Machine-learning estimates, not calculations

Formula & Space group & Case & Theory & Remark & Result \\
\hline
4H-SiC & - & C-Sc pair (C_i–Sc_C) & estimated HSE06 & - & binding energy for neutral defects (positive if bound) 2.16 eV \\
polar orthorhombic HfO2 & Pca2_1, orthorhombic & Li-Re pair (Li_i–Re_Hf) & estimated HSE06 & shallow levels aren't counted & E(−3/−4) - E_VBM 5.75 eV \\
α-Al2O3 & - & Cu-B pair (Cu_i–B_Al) & surrogate HSE06 & shallow levels aren't counted & E(+1/0) - E_VBM 6.15 eV \\